Surrogate-model predictions:

We ran ML-r2SCAN meta-GGA on Sr3HfCo4Ni8Bi (P3m1) and found that its formation energy per atom is -0.10 eV/atom. We ran ML-r2SCAN meta-GGA on EuAlF5 (Immm) and found that its formation energy per atom is -3.91 eV/atom. When Mn4CoGe (P4_2/mmc) is calculated with ML-r2SCAN meta-GGA, the formation energy per atom is -0.11 eV/atom. When CeCu2TaS4 (P-42m) is calculated with ML-r2SCAN+rVV10, the formation energy per atom is -1.15 eV/atom.